crystal  symmetry  method  result
rhombohedral Cu2LaSi  R-3m, no. 166  ML-DFT-r2SCAN  free-carrier plasma frequency 4.6 eV
monoclinic SnZnRh4Sc2  Cm, no. 8  ML-DFT-r2SCAN  free-carrier plasma frequency 3.1 eV
trigonal InNi6Nb  P3, no. 143  ML-DFT-r2SCAN  free-carrier plasma frequency 2.2 eV
trigonal Cu7Se2S2  P3, no. 143  ML-DFT-r2SCAN  free-carrier plasma frequency 2.1 eV
orthorhombic AlAu2Mg3Y3  Cmc21, no. 36  ML-DFT-r2SCAN  free-carrier plasma frequency 3.3 eV
orthorhombic Pd8Bi3Cu14Sc42  Immm, no. 71  ML-DFT-r2SCAN  free-carrier plasma frequency 1.3 eV
trigonal AgAu4Ni7  P-3m1, no. 164  ML-DFT-r2SCAN  free-carrier plasma frequency 5.6 eV
orthorhombic PdIrCu2Zn2Mg2  Immm, no. 71  ML-DFT-r2SCAN  free-carrier plasma frequency 5.7 eV
Dy2Zr3Al3Ga2C  P21/c  ML-DFT-r2SCAN  free-carrier plasma frequency 2.1 eV
Ca7Ge3N2  I4/mmm  ML-DFT-r2SCAN  free-carrier plasma frequency 2.3 eV
La6MgCu2  Immm  ML-DFT-r2SCAN  free-carrier plasma frequency 1.8 eV
hexagonal SnNb4C2S  P-6m2, no. 187  ML-DFT-r2SCAN  free-carrier plasma frequency 5.0 eV
monoclinic Ba3Cu2Si2Sn2  C2/m, no. 12  ML-DFT-r2SCAN  free-carrier plasma frequency 2.5 eV
tetragonal Bi2TaTi  P4/nmm, no. 129  ML-r²SCAN+rVV10  free-carrier plasma frequency 4.5 eV
trigonal W5Pt6IrFeTa5  P-3m1, no. 164  ML-DFT-r2SCAN  free-carrier plasma frequency 3.2 eV
Mg4Nb3O10  I4/mmm  ML-r²SCAN, from the Fermi surface  average unscreened plasma frequency 2.7 eV
rhombohedral Ga2InPdSc4  R-3m, no. 166  ML-DFT-r2SCAN  free-carrier plasma frequency 3.4 eV
monoclinic RhIr3Ag8Ba6  C2/m, no. 12  ML-DFT-r2SCAN  free-carrier plasma frequency 2.1 eV
orthorhombic YSr2N  Immm, no. 71  ML-r²SCAN+rVV10  free-carrier plasma frequency 2.6 eV
tetragonal Pd6MnMg  P4/mmm, no. 123  ML-DFT-r2SCAN  free-carrier plasma frequency 4.8 eV
Sr8Ag2Al  Cm  ML-DFT-r2SCAN  free-carrier plasma frequency 1.6 eV
rhombohedral AlNb6Ti8  R-3, no. 148  ML-DFT-r2SCAN  free-carrier plasma frequency 2.5 eV
orthorhombic Cu2NiCa2  Cmcm, no. 63  ML-DFT-r2SCAN  free-carrier plasma frequency 3.9 eV
orthorhombic Ca2PrGe  Pnma, no. 62  ML-DFT-r2SCAN  free-carrier plasma frequency 1.2 eV
tetragonal Ag5Sc4Sr  P4/mmm, no. 123  ML-DFT-r2SCAN  free-carrier plasma frequency 4.3 eV
triclinic Cu7P3Pd7Se3  P-1, no. 2  ML-DFT-r2SCAN  free-carrier plasma frequency 2.8 eV
orthorhombic Pd6CuTi2  Cmmm, no. 65  ML-DFT-r2SCAN  free-carrier plasma frequency 3.4 eV
tetragonal Ag8SnGe3B3Pd  I-4m2, no. 119  ML-DFT-r2SCAN  free-carrier plasma frequency 4.1 eV
monoclinic SnZnIrCa  C2/m, no. 12  ML-DFT-r2SCAN  free-carrier plasma frequency 4.2 eV
tetragonal Al9Ir2Y  I41/amd, no. 141  ML-DFT-r2SCAN  free-carrier plasma frequency 2.5 eV
orthorhombic Ni2Al6YLa  Pnma, no. 62  ML-DFT-r2SCAN  free-carrier plasma frequency 2.8 eV
Ca7Ag5Hg15Pd3Au2  P1  ML-DFT-r2SCAN  free-carrier plasma frequency 3.4 eV